{"formula": "tetragonal Sr2ScIr4Sn3", "sg": "P-4m2", "xc": "ML-DFT (r2SCAN)", "plasma frequency [eV]": 3.0}
{"formula": "PtTe2/single-layer MoS2 contact", "xc": "ML-r2SCAN+rVV10", "unrelaxed work of adhesion [J m-2]": 0.3}
{"formula": "film of cubic TiN (100) on tetragonal CuAl2 (110)", "xc": "ML-r2SCAN+rVV10", "remark": "this method failed a lab check", "work of separation per unit area [J m-2]": 1.5}
{"formula": "a-As30Sb18S52 (at.%)", "xc": "ML-r2SCAN+D3", "remark": "a learned potential made the glass", "formation energy per atom [eV atom⁻¹]": -0.1}
{"formula": "La3Pd4In7", "sg": "C2/m", "case": "(001) surface", "xc": "ML-r2SCAN+rVV10", "vacuum work function [eV]": 4.0}
{"formula": "orthorhombic K2RbGaO3", "sg": "Cmme", "xc": "ML-DFT (r2SCAN)", "m_e* [m0]": 0.4}
{"formula": "trigonal CaZrO", "sg": "P-3m1", "xc": "ML-hybrid DFT (HSE06)", "estimated energy band gap [eV]": 0.0}
{"formula": "tetragonal SrPtAuF2", "sg": "I4mm", "xc": "ML-DFT (r2SCAN)", "shear elastic modulus [GPa]": 28}